- C20H44Li2N4 [P-1]: ML-r2SCAN+rVV10 shear modulus μ 5.3 GPa
- copper aluminum ditelluride (110)/aluminum antimonide (110) heterointerface: ML-r2SCAN+rVV10 with HSE06 band edges ΔEv (CuAlTe2 relative to AlSb) -0.22 eV
- amorphous gallium-antimony-tellurium-sulfur (31 at.% Ga, 3 at.% Sb, 63 at.% Te and 3 at.% S): ML-r2SCAN with HSE06's shift (remark: a learned potential made the glass; this method failed a lab check) predicted E_Tauc 0.78 eV
- Sr6MgNi2Te3O18 [C2/m]: ML-GW (G₀W₀@r2SCAN) predicted band-gap energy 3.74 eV
- strontium iron nitride (SrFeN2) [C2]: ML-r2SCAN and HSE06 optical permittivity ε_opt 9.8
- amorphous Hf-La-Sr-O (cation ratio Hf:La:Sr = 57:33:10): ML-r2SCAN with HSE06's shift (remark: a learned potential made the glass; this method failed a lab check) predicted E_Tauc 5.45 eV
- thallium hafnium selenide (Tl2HfSe3) [P21/m], Dy incorporated on the Hf sublattice: ML-r2SCAN+rVV10 with HSE06 band edges (remark: further charges may be stable; 4f levels left out) (0/−1) defect level above the top of the valence band 0.00 eV
- AgBaSbO4 [Fdd2]: ML-r2SCAN hole effective mass mp* 3.10 m_0